Estimates, from a fitted model

Columns: ML-estimated fundamental band gap [electron volts]; ML-estimated Debye temperature [K]; ML-estimated bulk modulus [GPa]; ML-estimated Young's modulus [GPa]; ML-estimated fusion temperature [kelvins]
Ba₄Ti₃Sb₂S₁₃: 1.3, 252, 39.0, 54, 1241
Cs3K4Na2Se19: 1.8, 152, 15.0, 20, 696
scandium indium nitride Sc₀.₃In₀.₇N: 2.1, 435, 142, 170, 1817
rubidium iron bromide Rb₂FeBr₄ (space group Pnma): 2.8, 147, 15.7, 19, 784
KDySiSe₂.₈S₁.₂: 2.8, 201, 26.9, 37, 1246
ZnBi2S4: 1.4, 202, 36.8, 50, 1040
Zr₀.₆₁Si₀.₃₉O₂: 6.7, 672, 218, 260, 2316
CuTa0.9Zr0.1N2: 1.6, 374, 190, 190, 1842
titanium copper selenide TiCuSe₃: 0.44, 220, 45.4, 55, 1119
Tm2ZnTe4: 1.0, 178, 40.1, 51, 1489
Li₀.₂₃Na₀.₇₇AsSe₂: 1.7, 190, 22.4, 30, 680
Rb0.9K0.1Pb2Br5 (space group I4/mcm): 3.5, 119, 14.8, 20, 716
Te0.89Se0.11: 0.49, 152, 20.2, 41, 670
tin vanadium oxide SnV₂O₆: 1.1, 589, 204, 250, 1761
Ca₂MnSb₄S₉: 1.4, 237, 36.8, 44, 999
YbNb0.9Sn0.1O4: 4.6, 445, 169, 190, 2169